LiZn2InSe4 (I-42m) by ML-r²SCAN -> energy distance from the lowest conduction band to the next 1.5 eV
K4Sn9 (P21/m) by ML-r²SCAN -> energy distance from the lowest conduction band to the next 0.0 eV
SrPbI4 (C2/m) by ML-r²SCAN+rVV10 -> energy distance from the lowest conduction band to the next 0.7 eV
Ba3HfNb4O15 (P4bm) by ML-r²SCAN+rVV10 -> energy distance from the lowest conduction band to the next 0.1 eV
CdIn4As4O (R3m) by ML-r²SCAN+rVV10 -> energy distance from the lowest conduction band to the next 1.4 eV
Cs3Pb2Br7 (I4/mmm) by ML-r²SCAN+rVV10 -> energy distance from the lowest conduction band to the next 0.0 eV
La5O2NSe4 (C2/m) by ML-r²SCAN -> energy distance from the lowest conduction band to the next 0.4 eV
Pa3PoI7 (P3m1) by ML-r²SCAN+rVV10 -> energy distance from the lowest conduction band to the next 0.1 eV